formula  method  remark  conduction band offset (Mg0.125Cd0.875Te relative to CdTe) [eV]
CdTe/MgCdTe (Mg content 12.5%) heterojunction, pseudomorphic on CdTe(001)  ML-HSE06+SOC  this method failed a lab check  0.10